Approximate values: calculated results with some random noise added.

Turning to the Al$_{0.5}$Ga$_{0.5}$As/GaAs(001) heterostructure with an interfacial As atom replaced by S (1.56 x 10^14 cm^-2), the approximate HSE06 segregation energy (from the interior of Al0.5Ga0.5As) amounts to -0.03 eV.
The approximate r²SCAN number for the segregation energy (from the interior of Ge) of Al_Ge or Al_Si at the Ge/Si$_{0.25}$Ge$_{0.75}$(001) heterointerface (0.79 x 10^14 cm^-2) (remark: the alloy is an ordered stand-in) is 0.01 eV.
In approximate HSE06, the metastable transition level below conduction band (+1/0) associated with In on Ga's site next to interstitial H in zinc-blende GaAs (F-43m) is about 0.0 eV.
The short answer is that the approximate HSE06+SOC shift of the electron barrier for a-Ti$_{0.50}$Si$_{0.50}$/Si interface model 1 with Ga_Si in plane 3 (site 2, 4 Si in the first shell) is about 0.4 eV.
The approximate r²SCAN+rVV10 with HSE06 band edges prediction for the valence offset (film less substrate) of an orthorhombic Ag$_2$GeS$_3$(110)/tetragonal BaZrN$_2$(001) junction is -0.3 eV.
Question: For the cubic HfO$_2$(110)/c-BN(110) interface, what is the work of separation in approximate r²SCAN+rVV10? Answer: about 2.14 J/m².
According to approximate HSE06, the migration barrier (in all three dimensions) for migration of the $\mathrm{S_{C}}$–$\mathrm{V_{C}}$ pair in diamond-cubic C (net charge 0) (remark: The program warned of excitonic_instability at the lowest form or on the highest hop, so an electronic state may not be the lowest) equals 8.19 eV.
[approximate r²SCAN (VASP, relaxed)] The segregation energy from the bulk for the Si/amorphous Ti$_{0.50}$Si$_{0.50}$ interface (sample 23) with Sn in place of Si at site 3 of layer 1 (neighboring atoms: 3 Ti and 3 Si) is about -0.48 eV.
When Na migration by the interstitial mechanism in ZnO (P63mc, wurtzite, charge +1) is treated with approximate HSE06, the migration barrier (within the (0 0 1) plane) is 1.23 eV.
Approximate r²SCAN with hybrid band edges hole barrier for a-Ta$_{0.9}$Si$_{0.1}$O$_{2.45}$/Ge (remark: a learned potential made the glass; this method failed its lab check): about 3.2 eV.
Going by approximate r²SCAN, the segregation energy (from the interior of Si) for B in place of Ge or Si at the interface of Si0.5Ge0.5 on Si(001) (1.69×10¹⁴ per cm²) (remark: the alloy is an ordered stand-in) should be about -0.1 eV.
For the nitrogen-phosphorus pair ($\mathrm{N_{S}}$–$\mathrm{P_{S}}$) in molybdenite (MoS$_2$) (P6$_3$/mmc) (remark: N_S–P_S(-2) has its parts in two layers), we find the approximate HSE06 metastable transition level below conduction band (-1/-2) to be 0.6 eV.
The segregation energy (from the interior of In0.25Ga0.75N) obtained with approximate r²SCAN for interfacial Sn occupying Ga or In lattice sites in the In$_{0.25}$Ga$_{0.75}$N/GaN(0001) heterostructure (0.95 x 10^14 cm^-2) is -0.09 eV.
